Estimated by a model fitted to DFT

| Formula | Method | Remark | Work of separation [J m⁻²] |
|---|---|---|---|
| P-3m1 PtTe2(0001) on Fm-3m NdS(100) | estimated r2SCAN+rVV10 | - | 0.84 |
| P42/mnm IrO2(101) on C2/c CaGa4O7(100) | estimated r2SCAN+rVV10 | this method failed a lab check: work of separation | 2.3 |